These calculated values have been blurred a little, so none is exact

α-Al₂O₃, nearest-neighbor Ga_{Al}–La_{Al} pair / approximate HSE06 / E(0/+1) - E_VBM 0.53 eV
4H-SiC, nearest-neighbor C_{Si}–Nᵢ pair / approximate HSE06 (remark: the host may rearrange around C_Si–N_i(+3); C_Si–N_i can rearrange into a lower defect; N_i can rearrange into a lower defect) / complex binding energy for Fermi energy at the valence band edge (positive means attraction) 3.88 eV
rhombohedral YOF, Sb interstitial migration, 1- charge state / approximate HSE06 (remark: In r2SCAN the search met a form with two or more host atoms on other elements' sites, 1.8 eV under the path's top) / energy barrier for migration within the (0 0 1) plane 1.43 eV
zincblende ZnS, Ag interstitial migration, 1+ charge state / approximate r2SCAN / migration energy (Em) for three-dimensional transport 0.06 eV
monoclinic HfO2 (P21/c), Nb on Hf's site next to a vacancy of Hf / approximate HSE06 (remark: the host may rearrange around Nb_Hf–v_Hf(+1); Nb_Hf–v_Hf can rearrange into a lower defect) / E(-3/+1) - E_VBM 1.86 eV
bixbyite In₂O₃, Va_{In}-mediated Sn_{In} diffusion, 2- charge state / approximate r2SCAN / migration energy (Em) for three-dimensional transport 2.58 eV
cubic Sc2O3 (Ia-3), F on O's site next to Zr on Sc's site / approximate HSE06 / complex binding energy for Fermi level at the host's own trapped hole's level (positive means attraction) -0.39 eV
GaAs, Zn interstitial migration, 2+ charge state / approximate r2SCAN / migration energy (Em) for three-dimensional transport 0.84 eV
Si, nearest-neighbor Sb_{Si}–Siᵢ pair / approximate HSE06 / complex binding energy for neutral defects (positive means attraction) 0.52 eV
hafnon (HfSiO₄), nearest-neighbor Y_{Hf}–Y_{Hf} pair / approximate HSE06 / complex binding energy for (Y_{Hf}–Y_{Hf})⁰ formed from Y_{Hf}⁰ + Y_{Hf}⁰ (positive means attraction) 0.35 eV
β-Ga₂O₃, Fe interstitial migration, 3+ charge state, unpaired electrons: 5 / approximate r2SCAN / migration energy (Em) parallel to [0 1 0] 0.76 eV
cubic Y2O3 (Ia-3), Zr on Y's site / approximate HSE06 / E(-1/0) - E_VBM 5.48 eV
MgO, nearest-neighbor Va_{Mg}–Va_{O} pair / approximate HSE06 / complex binding energy for (Va_{Mg}–Va_{O})⁰ formed from Va_{Mg}⁻² + Va_{O}⁺² (positive means attraction) 2.74 eV
monoclinic ZrO₂, nearest-neighbor La_{Zr}–Hᵢ pair / approximate HSE06 / complex binding energy for neutral defects (positive means attraction) 4.35 eV
wurtzite BeO (P63mc), Li on Be's site next to a vacancy of Be / approximate HSE06 (remark: Li_Be–v_Be can rearrange into a lower defect) / E(-2/-1) - E_VBM 2.02 eV
quartz (SiO₂) (No. 154), nearest-neighbor Hf_{Si}–Fᵢ pair / approximate HSE06 (remark: Hf_Si–F_i can rearrange into a lower defect; F_i can rearrange into a lower defect) / complex binding energy for (Hf_{Si}–Fᵢ)⁻¹ formed from Hf_{Si}⁰ + Fᵢ⁻¹ (positive means attraction) 1.26 eV
β-Si₃N₄, nearest-neighbor Hf_{Si}–Va_{Si} pair / approximate HSE06 (remark: Hf_Si–v_Si(-4) may not be converged; Hf_Si–v_Si can rearrange into a lower defect; v_Si(-4) may not be converged; v_Si can rearrange into a lower defect) / complex binding energy for (Hf_{Si}–Va_{Si})⁻⁴ formed from Hf_{Si}⁰ + Va_{Si}⁻⁴ (positive means attraction) 2.19 eV
CuAu-type In₀.₅Ga₀.₅As, nearest-neighbor S_{As}–Va_{Ga} pair, ordered alloy phase / approximate HSE06 (remark: S_As–v_Ga(0) may not be converged) / E(-1/0) - E_VBM 0.35 eV
InGaZnO4 (P2/m), Hf on In's site next to Zn on Ga's site, an ordered alloy / approximate HSE06 / E(0/+1) - E_VBM 0.82 eV
AlN, nearest-neighbor B_{Al}–Zr_{Al} pair / approximate HSE06 / E(+1/+2) - E_VBM 0.33 eV
GaN, Ni interstitial migration, 2+ charge state, unpaired electrons: 2 / approximate r2SCAN / energy barrier for migration within the (0 0 1) plane 1.17 eV
garnet Y₃Al₅O₁₂, As interstitial migration, 1- charge state / approximate HSE06 (remark: In r2SCAN a form with the displaced host atom further from the guest, or the host further rearranged, lies up to 0.4 eV below the lowest compact form; The lowest form's or the saddle's largest moves, in the smaller cell and then in HSE06, add up to over 0.8 Å, so HSE06's value is less sure) / migration energy (Em) for three-dimensional transport 1.22 eV
sinoite (Si₂N₂O), nearest-neighbor Al_{Si}–Va_{N} pair / approximate HSE06 (remark: Al_Si–v_N(+2) can rearrange into a lower defect; Al_Si–v_N can rearrange into a lower defect) / E(0/+2) - E_VBM 1.32 eV
InP, Al interstitial migration, 1+ charge state / approximate HSE06 / migration energy (Em) for three-dimensional transport 0.92 eV
monoclinic ordered Hf₀.₅Zr₀.₅O₂ (No. 7), nearest-neighbor F_{O}–Va_{Hf} pair, ordered alloy phase / approximate HSE06 (remark: F_O–v_Hf can rearrange into a lower defect; v_Hf can rearrange into a lower defect) / complex binding energy for Fermi energy at mid-gap (positive means attraction) 1.94 eV
GaP, Va_{P} / approximate HSE06 (remark: v_P can rearrange into a lower defect) / E_CBM - E(-1/+1) 0.44 eV
zincblende BN, vanadium interstitial migration, 2+ charge state, unpaired electrons: 3 / approximate r2SCAN (remark: If the spin changes on the way, to 1 unpaired electrons, the barrier in r2SCAN could be as low as 1.42 eV; If the spin changes on the way, to 1 unpaired electrons, the barrier in HSE06 could be as low as 1.44 eV) / migration energy (Em) for three-dimensional transport 2.31 eV
2H-WSe₂, nearest-neighbor P_{Se}–Va_{W} pair / approximate HSE06 (remark: P_Se–v_W(0) can rearrange into a lower defect; P_Se–v_W can rearrange into a lower defect) / complex binding energy for neutral defects (positive means attraction) 0.87 eV
diamond-cubic C, Sn interstitial migration, 2+ charge state / approximate r2SCAN (remark: r2SCAN's barrier changed by -0.55 eV from the smaller supercell to the larger, so it may not be converged in the cell's size; In r2SCAN a form with the displaced host atom further from the guest, or the host further rearranged, lies up to 0.5 eV below the lowest compact form) / migration energy (Em) for three-dimensional transport 4.51 eV
ZnSe, nearest-neighbor Al_{Zn}–Al_{Zn} pair / approximate HSE06 / complex binding energy for neutral defects (positive means attraction) 0.23 eV
tetragonal SrTiO₃, Co interstitial migration, 3+ charge state, unpaired electrons: 2 / approximate r2SCAN (remark: If the spin changes on the way, to 4 unpaired electrons, the barrier in HSE06 could be as low as 1.76 eV) / migration energy (Em) for three-dimensional transport 1.77 eV
orthorhombic NiSi, B interstitial migration / approximate r2SCAN / migration energy (Em) parallel to [1 0 0] 0.74 eV